Surrogate-model predictions

formula & case & functional & remark & result \\
\hline
4H-SiC & Mg substitutional on Si complexed with a Te substitutional on Si & ML-estimated HSE06 & shallow levels aren't counted & transition level above valence band (-1/-2) 3.03 eV \\
baddeleyite-type HfO₂ & F substitutional on O complexed with Na in an interstitial position & ML-estimated HSE06 & - & binding energy (positive if they attract) (F_O(+1) + Na_i(+1) → F_O–Na_i(+2)) -0.17 eV \\